ML estimates for materials that may not exist (not simulated directly)

We ran ML-r2SCAN+rVV10 on a (011)-oriented surface of AsGaTe (space group Pnma) and found that its surface formation energy is 0.40 J/m^2.